A fitted model's guesses (not first-principles results):

Formula; Space group; Method; Reflectance (650 nm) [%]
Zn8IrPt6Rh2Au3; P4/mmm; ML-r2SCAN; 63.0